Machine-learning estimates, not calculations

formula  theory  remark  work of separation (WoS) [J m⁻²]
KNO3(11-20)/Cu2SiS3(010) junction  ML-estimated r2SCAN+rVV10  -  0.5
P6/mmm NbB2(10-11) on P2/c InTaO4(110)  ML-estimated r2SCAN+rVV10  this method failed a lab check: work of separation  1.5